Estimates for ideal, clean interfaces

413 MAX phase AlTi4N3(0001) on cubic K2O(111) / ML-predicted r2SCAN+rVV10 (remark: this method failed a lab check: work of separation) / work of separation 0.66 J/m2
rhombohedral RbSmO2(10-11) on hexagonal LaSeF(10-12) / ML-predicted r2SCAN+rVV10 / work of separation 0.83 J/m2
orthorhombic CoGe2(110) on rhombohedral B6As(0001) / ML-predicted r2SCAN+rVV10 (remark: this method failed a lab check: work of separation) / work of separation 3.25 J/m2
A15 Cr3Si(110) on cubic ScNiSb(110) / ML-predicted r2SCAN+rVV10 (remark: this method failed a lab check: work of separation) / work of separation 3.42 J/m2